Predictions of a model fitted to DFT for materials that may not exist (not first-principles results):

ZnAlAsS (Pca21) by ML-DFT-r2SCAN -> F_vib(1000 K) -332 meV per atom
CuGdO2 (Pna21) by ML-DFT-r2SCAN -> F_vib(1000 K) -323 meV per atom
CsMoO(PO4)Br (P4/nmm) by ML-r²SCAN+U -> F_vib(1000 K) -269 meV per atom
SrGe2O5 (Cmcm) by ML-DFT-r2SCAN -> F_vib(1000 K) -202 meV per atom
ordered SrSe0.75S0.25 (Pmmm) by ML-r²SCAN+rVV10 -> F_vib(1000 K) -450 meV per atom
Ag2CuPO4 (P1) by ML-DFT-r2SCAN -> F_vib(1000 K) -288 meV per atom
CsZn2F5 (Pnma) by ML-DFT-r2SCAN -> F_vib(1000 K) -352 meV per atom
Ta2Ti3Pd6Pt9 (P4mm) by ML-DFT-r2SCAN -> F_vib(1000 K) -435 meV per atom
La3Pd4Ge4 (Immm) by ML-DFT-r2SCAN -> F_vib(1000 K) -482 meV per atom
Mg2Sc25 (P-4n2) by ML-DFT-r2SCAN -> F_vib(1000 K) -387 meV per atom
sodium tellurate(VI) (P2_12_12_1) by ML-r²SCAN+rVV10 -> F_vib(1000 K) -242 meV per atom
ZnCoFeO4 (Imma) by ML-r²SCAN+U -> F_vib(1000 K) -181 meV per atom
Sr2Pd(PO4)2 (C2/m) by ML-DFT-r2SCAN -> F_vib(1000 K) -194 meV per atom
AgYS2 (P-3m1) by ML-DFT-r2SCAN -> F_vib(1000 K) -432 meV per atom
Cu2ZnTiSeTe3 (Cm) by ML-DFT-r2SCAN -> F_vib(1000 K) -452 meV per atom
NiSe2O6F2 (P-3) by ML-r²SCAN+U+rVV10 -> F_vib(1000 K) -221 meV per atom